Every entry in this file is a machine-learned estimate of what the listed functional would return, not a calculated or measured result. Some random noise has been added.

The estimated HSE06 number for the E_bind (neutral defects, energy cost of separating the pair) of the (Li_Ge + Ga_Si) complex in zinc blende SiGe (modeled as an ordered alloy) is about 0.70 eV.
In estimated HSE06, the interstitial binding energy (relative to the existing neutral cluster and a distant neutral interstitial, positive if bound) associated with the AsV cluster in Si after capturing an interstitial Li atom is about 2.0 eV.
The estimated HSE06 number for the sequential binding energy (energy with which the preformed neutral cluster holds one further neutral interstitial) of the complex formed when an extra O atom between lattice sites joins a monovacancy with three Sn substituted in its first shell in diamond-cubic Ge (Fd-3m) is 1.67 eV.
Estimated HSE06 | the Ca–Cu complex (Ca_Ge–Cuᵢ) in Ge | E_bind (neutral defects, positive = bound) | about 2.4 eV
When the (Si$_\text{Ge}$–Nb$_\text{i}$) defect complex in Ge is treated with estimated HSE06, the binding energy E$_{b}$ for neutral defects (energy released on pairing) is 0.5 eV.
Property: binding energy (positive if they attract) (between neutral defects); system: Ru replacing Si paired with C replacing Ge (Ru$_{\mathrm{Si}}$–C$_{\mathrm{Ge}}$) in zinc-blende SiGe (ordered alloy phase); estimated HSE06 value: 0.6 eV.
The estimated HSE06 number for the binding energy for neutral defects (positive = bound) of the (Mg_Ge + Na_Ge) complex in zinc blende Si0.5Ge0.5 (ordered arrangement of the alloy atoms) is 1.2 eV.
Estimated HSE06 predicts the binding energy (positive if they attract) (between neutral defects) for the S_Ge–Cu_i center in zinc blende SiGe (F-43m, alloy with ordered site occupancy) to be 0.7 eV.
Using estimated HSE06, we find that the sequential binding energy (energy with which the preformed neutral cluster holds one further neutral interstitial) for Ag at an interstitial site held at a vacant site bordered by three Zn in substitutional positions in α-Ge is 3.3 eV.
Property: association energy (neutral defects, isolated defects minus complex); system: a Cu<sub>Ge</sub>-Na<sub>i</sub> pair in zinc blende Si<sub>0.5</sub>Ge<sub>0.5</sub> (compositionally ordered alloy); estimated HSE06 value: about 1.51 eV.
Q: What is the estimated HSE06 total neutral-cluster binding energy for the TeSiV complex in α-germanium? A: about 2.0 eV.
Note on the complex formed by a sodium atom occupying a silicon lattice site and a nickel atom occupying a silicon lattice site (Na_{Si}–Ni_{Si}) in zincblende Si0.5Ge0.5 (ordered alloy): binding energy (positive if they attract) (between neutral defects) with estimated HSE06 is 0.7 eV.
As for a single AsInV defect in diamond cubic elemental silicon (Fd-3m, #227), the total binding energy (fully separated minus clustered, neutral charge states throughout) with estimated HSE06 comes out at about 3.8 eV.
Our estimated HSE06 estimate of the E_b (> 0 is attractive) for neutral pair from neutral constituents for interstitial Nb next to interstitial Sc in zinc-blende SiGe (F-43m, an ordered alloy) is 1.52 eV.
